Within ML-RPBE, a (100) slab of triclinic Ga2Al5IrO12 (gallium aluminum iridium oxide) [#2] is found to have a RPBE adsorption energy of OH of 1.6 eV.